Estimates for ideal, clean interfaces

Formula & Functional & Remark & Interfacial work of separation [J m⁻²] \\
\hline
Pnma IrGe(001) on Pmmn Cu3Sn(001) & ML-estimated r2SCAN+rVV10 & - & 2.39 \\
RbSmO₂(101̄4) (R3̄m) on a MnTe(101̄2) (P6₃/mmc) substrate & ML-estimated r2SCAN+rVV10 & - & 0.61 \\
HgPo(100) (Fm3̄m) on a V₈N(100) (P4₂/mnm) substrate & ML-estimated r2SCAN+rVV10 & - & 2.85 \\
Co₂FeGa(111) (Fm3̄m) on a Pd(111) (Fm3̄m) substrate & ML-estimated r2SCAN+rVV10 & - & 4.23 \\
HoTe(100) (Fm3̄m) on a Hf(101̄1) (P6₃/mmc) substrate & ML-estimated r2SCAN+rVV10 & - & 1.99 \\
Yb(100) (Fm3̄m) on a TaSi₂(101̄1) (P6₄22) substrate & ML-estimated r2SCAN+rVV10 & - & 2.36 \\
Ba₂ZnO₃(001) (C2/c) on a CrN(100) (Fm3̄m) substrate & ML-estimated r2SCAN+rVV10 & - & 1.54 \\
Al(111) (Fm3̄m) on a SiO₂(100) (P4₁2₁2) substrate & ML-estimated r2SCAN+rVV10 & this method failed a lab check: work of separation & 2.04 \\